Crystal, Space group, Method, Result
cubic AgInGaBi(210) surface, No. 216, ML-DFT-r2SCAN, mean in-plane tensile surface stress 0.78 N/m
triclinic C20H16Ge4O16Pr2, No. 2, ML-r²SCAN+rVV10, inverse volume compressibility 23 GPa